# Properties predicted by machine learning for possibly hypothetical materials

ML-r2SCAN gives Bi20Se5O33 [R-3, no. 148] an average sound speed v_avg of 1.75 km/s.

ML-r2SCAN gives NiFeZn5Zr4Lu [P4/mmm, no. 123] a vt of 2.42 km/s.

ML-r2SCAN predicts that Pd6Mn2C [Fm-3m, no. 225] (remark: probably metallic, and in good metals electrons carry most of the heat) has a κ_min of 0.91 W/mK.

ML-r²SCAN+rVV10 gives InTlGe4Se6S4 [I-4, no. 82] a total magnetic moment per atom of 0.000 μB per atom.

ML-r2SCAN gives SnZn2Ir2RhY3 [Amm2, no. 38] an imaginary part of the dielectric constant due to interband transitions at 1 eV of 41.9.

ML-r2SCAN gives Ba3SrMo2O9 [C2/c] an ω_max of 814 cm⁻¹.

ML-r2SCAN predicts that FeCo2Ge2 [Pmma, no. 51] has an interconnect figure of merit ρλ of 14.9 ×10⁻¹⁶ Ω m².

ML-r2SCAN gives ordered MgTe0.5S0.5 [Cm, no. 8] a square of the largest thickness-shear coupling factor k of 3.5 %.